These calculated values have been blurred a little, so none is exact.

For the segregation energy from the bulk of substitutional Al on Si site 4 of plane 4, with 4 Si nearest neighbors, in sample 9 of an amorphous Ti0.50Si0.50 contact to Si, approximate r²SCAN (Ansatz, on VASP's structure) yields -0.92 eV.
Result for the HfSe3/HfS3 vdW heterojunction, approximate r²SCAN+rVV10 with HSE06 band edges level, electron barrier from the lower sheet into the upper: about 0.15 eV.
The value we adopt for the approximate HSE06+SOC electron barrier from the first layer into the second of In0.375Al0.5625Ga0.0625As/InP on InP(001) is -0.60 eV.
Here the binding energy (positive if they attract) (Fermi level at the conduction band's bottom) for a nearest-neighbor Va_S–Va_S pair in 2H-moly disulfide (remark: v_S–v_S(-3) has its parts in two layers) is given by approximate HSE06 as about 0.0 eV.
Entry for Cu hopping between interstitial positions in ordered ferroelectric hafnium zirconate (q=+1): approximate r²SCAN upper bound on the migration barrier (within the (0 1 0) plane) = 1.46 eV.
[approximate HSE06+SOC] The segregation energy from the bulk for the B-doped a-Ti0.50(Si,Ge)0.50/Si0.5Ge0.5 interface (sample 18, dopant on Si site 1 of the film, next to 1 Ti, 3 Ge and 1 Si) is -0.11 eV.
